Caption: Sn3.84Cu0.16P2O9 unit cell. ML-estimated Poisson's ratio: 0.28.